Rough figures, taken from calculations and perturbed at random

We ran approximate HSE06 on substitutional Li on the Ga sublattice paired with a Li atom occupying a Ga site in monoclinic Ga2O3 and found that its fixed-charge binding energy for Li_Ga(0) + Li_Ga(0) → Li_Ga–Li_Ga(0) is 2.23 eV.